These calculated values have been blurred a little, so none is exact

At the approximate HSE06 level, a H_i interstitial beside substitutional yttrium on the hafnium sublattice in monoclinic HfO2 shows a +1/0 ionization level above the VBM of 0.67 eV.
According to approximate HSE06, the B_C-Cl_C complex in 4H-SiC (space group P63mc) has a location of ε(+2/+1) above the valence band edge of 2 eV.
According to approximate HSE06, Ga in place of one Hf atom paired with a Mg atom occupying a Hf site in HfZrO4 (space group Pc) (an ordered alloy) (remark: the host may rearrange around Ga_Hf–Mg_Hf(+1); the host may rearrange around Ga_Hf–Mg_Hf(0)) has a +1/0 level, VBM-referenced of 0.84 eV.
At the approximate HSE06 level, a V_Al vacancy in θ-Al2O3 (remark: the host may rearrange around v_Al(+1)) shows a E(+1/0) − E_VBM of 0.94 eV.